| compound | space group | case | theory | remark | result |
|---|---|---|---|---|---|
| Hf3FeNi8 | P-4m2, No. 115 | - | ML-DFT-r2SCAN | - | compression modulus 193 GPa |
| platinum manganese | Pm-3m, No. 221 | (111)-oriented surface | ML-DFT-r2SCAN | - | Ead of O using r²SCAN -0.03 eV |
| CaLa2Al10V3Ag2W6 | Pma2 | - | ML-r2SCAN+rVV10 | - | estimated VBM–CBM gap 0.00 eV |
| MgWO4(110) (P2/c) on SrMg2N2(10-11) (P-3m1), fit 3 | - | - | ML-r2SCAN+rVV10 with HSE06 band edges | - | valence band step from the substrate to the film -3.55 eV |
| Ti5Si2C3 | P4/nmm, No. 129 | - | ML-DFT-r2SCAN | - | intrinsic resistivity at 300 K 24.1 μΩ-cm |
| melt-quenched amorphous Ga–As–S (36 at.% Ga, 23 at.% As and 41 at.% S) | - | - | ML-r2SCAN+D3 | a learned potential made the glass | form. energy -0.49 eV/atom |
| amorphous Hf64Al28Si8 oxynitride with 32% N | - | - | ML-r2SCAN+rVV10 | a learned potential made the glass | Young's modulus (Y) 161 GPa |
| KNbO3/SrHf0.75Sn0.25O3 on K0.5Ag0.5TaO3(001) | - | - | an ML model of a dielectric-dependent hybrid + spin-orbit coupling | this method failed a lab check | conduction band step from the first layer to the second layer 3.36 eV |
| Cu6TaNbSe8 | F-43m, No. 216 | substitutional Ru on the Cu site, under the most favorable growth conditions for the defect | ML-r2SCAN with HSE06 band edges | further charges may be stable | formation energy for EF in the middle of the band gap 1.81 eV |
| MgNb8O14 | Pbam, No. 55 | (010)-oriented surface, from the bulk band edges | ML-DFT-r2SCAN | - | ionisation energy 5.80 eV |
| V3Sn contact to Si(001), with O segregation | - | - | ML-DFT-r2SCAN | - | interfacial energy -0.27 J/m2 |
| melt-quenched amorphous HfMgSiOx (Hf:Mg:Si = 69:22:9) | - | - | ML-r2SCAN+rVV10 | a learned potential made the glass | mass density ρm 7.88 g/cm3 |